Machine-learning estimates, not calculations

We ran estimated r2SCAN+rVV10 on LaSF(101) covered by Ru$_4$Si$_3$(001) (remark: this method failed a lab check: work of separation) and found that its ideal work of separation (W$_{sep}$) is 1.4 J m-2. When B$_6$As(0001) covered by 6H SiC(0001)B is calculated with estimated r2SCAN+rVV10, the ideal work of separation (W$_{sep}$) is 5.22 J m-2. When P-3m1 CaMg2N2(10-11) on Pa-3 MgTe2(100) is calculated with estimated r2SCAN+rVV10, the ideal work of separation (W$_{sep}$) is 0.58 J m-2. We ran estimated r2SCAN+rVV10 on CdGeAs$_2$(100) covered by InS(100) and found that its ideal work of separation (W$_{sep}$) is 0.37 J m-2. When ScN(100) covered by CaI$_2$(0001) is calculated with estimated r2SCAN+rVV10, the ideal work of separation (W$_{sep}$) is 0.26 J m-2. We ran estimated r2SCAN+rVV10 on Pm-3m ZrRu(100) on Fm-3m Pd(100) and found that its ideal work of separation (W$_{sep}$) is 5.16 J m-2. When the interface between Be(0001) and Sn-ended orthorhombic perovskite-type CaSnO$_3$(010) is calculated with estimated r2SCAN+rVV10 (remark: this method failed a lab check: a work of adhesion's change between two substrates), the separation work is 2.35 J m-2. When P6/mmm TiB2(10-11) on Pm-3m VTc(111) is calculated with estimated r2SCAN+rVV10, the ideal work of separation (W$_{sep}$) is 4.18 J m-2.